Machine-learning estimates, not calculations

rutile TiO2 (P42/mnm), one Mn atom in an interstitial position next to the Ga-on-Ti substitution; surrogate HSE06 (remark: shallow levels aren't counted); distance of the +1/0 level below the conduction band: 0.93 eV
4H-SiC (P63mc), single Co interstitial next to O occupying one C site; estimated HSE06 (remark: shallow levels aren't counted); depth of the +3/+2 level below the CBM: 2.35 eV
Hf0.5Zr0.5O2 in hafnia's polar orthorhombic form, with Hf and Zr in alternate (001) planes, nearest-neighbour configuration of the Y_Zr substitutional defect and substitutional Ti on the Zr site; ML-HSE06 (remark: shallow levels aren't counted); distance of the +1/0 level below the conduction band: 4.99 eV
α-GaN, O_i defect immediately neighbouring a vacant Ga site; surrogate HSE06 (remark: shallow levels aren't counted); +1/0 transition level relative to the CBM (downward): 2.18 eV
cubic Y2O3 (Ia-3), Mg occupying one Y site next to the La-on-Y substitution; ML-HSE06 (remark: shallow levels aren't counted); distance of the +1/0 level below the conduction band: 4.74 eV
tetragonal SrTiO3, Sb atom occupying a Sr site paired with substitutional Ti on the O sublattice; estimated HSE06 (remark: shallow levels aren't counted); ε(+3/+1) measured down from the conduction band edge: 0.63 eV
monoclinic HfO2 (P21/c), arsenic in place of one hafnium atom paired with bromine substituting for oxygen; estimated HSE06 (remark: shallow levels aren't counted); energy of the +4/+2 transition below the conduction band bottom: 5.23 eV
bromellite (BeO), B_Be-C_O complex; ML-predicted HSE06 (remark: shallow levels aren't counted); depth of the +5/+4 level below the CBM: 9.24 eV
monoclinic ZrO2 (P21/c), interstitial N next to interstitial vanadium (V, which isn't a vacancy); ML-hybrid DFT (HSE06) (remark: shallow levels aren't counted); charge-state transition level (6+/5+) under the CBM: 4.56 eV
cubic BN, substitutional Al on the B sublattice paired with interstitial O; surrogate HSE06 (remark: shallow levels aren't counted); distance of the 0/-2 level below the conduction band: 1.8 eV
2H-WSe2, interstitial Be beside Cl on the Se site; surrogate HSE06 (remark: shallow levels aren't counted); transition level below conduction band (+3/+2): 1.1 eV
fluorite CaF2, interstitial Cl next to interstitial H; ML-HSE06 (remark: shallow levels aren't counted); depth of the +1/0 level below the CBM: 6.27 eV
β-Si3N4, substitutional Zr on the Si site immediately neighbouring the C interstitial; estimated HSE06 (remark: shallow levels aren't counted); CBM-referenced depth of ε(+2/+1): 4.8 eV
sphalerite-type CdTe, F_Te-Fe_Cd complex; surrogate HSE06 (remark: shallow levels aren't counted); energy of the +1/-1 transition below the conduction band bottom: 0.06 eV
alpha-quartz SiO2 (P3221), C_O-Li_i complex; ML-predicted HSE06 (remark: shallow levels aren't counted); ε(+1/0) measured down from the conduction band edge: 4.5 eV
zinc-blende GaAs (F-43m), O substituting for As and a single Fe interstitial on neighbouring sites; estimated HSE06 (remark: shallow levels aren't counted); +1/0 thermodynamic level below the CBM: 0.69 eV
wurtzite ZnO, arsenic in place of one oxygen atom paired with interstitial zinc; ML-estimated HSE06 (remark: shallow levels aren't counted); ε(+3/+2) measured down from the conduction band edge: 2.51 eV
orthorhombic Si2N2O, first-neighbour pair formed by a single C interstitial and the Hf-on-Si substitution; ML-HSE06 (remark: shallow levels aren't counted); -1/-2 thermodynamic level below the CBM: 2.39 eV
cubic ZnS, C substituting for Zn directly beside an empty S lattice site; ML-predicted HSE06 (remark: shallow levels aren't counted); E_C − ε(+4/+2): 2.79 eV
α-Al2O3, nearest-neighbor pair of a nitrogen atom at an interstitial site and gallium in place of one aluminum atom; ML-estimated HSE06 (remark: shallow levels aren't counted); transition level below conduction band (+1/0): 5.3 eV
crystalline InGaZnO4, with Ga and Zn ordered in rows, germanium on the indium site paired with sulfur replacing an oxygen atom; ML-predicted HSE06 (remark: shallow levels aren't counted); transition level below conduction band (+5/+3): 2.7 eV
β-Ga2O3 (C2/m), nearest-neighbour pair of Mo on the Ga sublattice and Al substituting for Ga; estimated HSE06 (remark: shallow levels aren't counted); transition level below conduction band (+3/+2): 2.86 eV
bixbyite In2O3, Fe_i defect immediately neighbouring Nb on the In sublattice; ML-predicted HSE06 (remark: shallow levels aren't counted); +3/+2 level below the conduction band minimum: 0.9 eV
rhombohedral LaAlO3, nearest-neighbour pair of a single Ga atom replacing La and the Al_O substitutional defect; ML-HSE06 (remark: shallow levels aren't counted); transition level below conduction band (+5/+3): 3.1 eV